Machine-learning estimates, not calculations

crystal; method; remark; result
trigonal silver subfluoride (10-10)/orthorhombic diniobium carbide (100) interface; ML-r²SCAN+rVV10; -; ideal work of separation (W_sep) 3.27 J m⁻²
cubic cesium fluoride (100)/cubic barium zirconate (100) interface; ML-r²SCAN+rVV10; -; ideal work of separation (W_sep) 1.61 J m⁻²
hexagonal dysprosium(0001)/tetragonal pentamolybdenum trisilicide (101) interface; ML-r²SCAN+rVV10; -; ideal work of separation (W_sep) 3.55 J m⁻²
hexagonal cobalt(0001)/fergusonite gadolinium niobate (110) interface; ML-r²SCAN+rVV10; this method failed a lab check: work of separation; ideal work of separation (W_sep) 1.03 J m⁻²
I4/m Ti5Se4(100) on Fd-3m ScNi2(100); ML-r²SCAN+rVV10; -; ideal work of separation (W_sep) 1.53 J m⁻²
cubic Cu3Au(111)/trigonal SrGeTeO6(0001) interface; ML-r²SCAN+rVV10; this method failed a lab check: work of separation; ideal work of separation (W_sep) 0.48 J m⁻²
hexagonal zirconium(0001)/Heusler Co2MnGe(110) interface; ML-r²SCAN+rVV10; -; ideal work of separation (W_sep) 4.26 J m⁻²
cubic YbHg(100)/bcc tantalum(100) interface; ML-r²SCAN+rVV10; -; ideal work of separation (W_sep) 2.72 J m⁻²
fcc silver(100)/orthorhombic niobium monoboride (010) interface; ML-r²SCAN+rVV10; -; ideal work of separation (W_sep) 2.81 J m⁻²
lithium(110) bonded to vanadium carbide (110); ML-r²SCAN+rVV10; this method has passed no lab check, and failed one on pairs that react; separation work 2.92 J m⁻²
monoclinic tantalum ditelluride (20-1)/413 MAX phase AlTi4N3(0001) interface; ML-r²SCAN+rVV10; -; ideal work of separation (W_sep) 2.09 J m⁻²
Pbcn FeAl3Si2(001) on P-3m1 Ag2F(10-10); ML-r²SCAN+rVV10; -; ideal work of separation (W_sep) 3.05 J m⁻²